# Properties predicted by machine learning for real and hypothetical materials

compound; space group; theory; remark; highest phonon wavenumber at q = 0 (without LO–TO splitting) [cm⁻¹]
NaErO2; R-3m; ML-HSE06 hybrid DFT; without LO-TO splitting; 511
TiFeAl2; F-43m; ML-r2SCAN meta-GGA; without LO-TO splitting; 378
monoclinic O48PtSi22Sn; C2/m; ML-r2SCAN meta-GGA; without LO-TO splitting; 1141
MgCr8FeCuAgS16; P-3m1; ML-r²SCAN+U; without LO-TO splitting; 375